Machine-learning estimates, not calculations

crystal, space group, case, method, pair binding energy for B_Hf (q = 0) + La_Hf (q = -1) → (B_Hf-La_Hf) (q = -1) (isolated defects minus complex) [eV]
monoclinic HfO2, P21/c, B on Hf's site next to La on Hf's site, ML-predicted HSE06, 1.27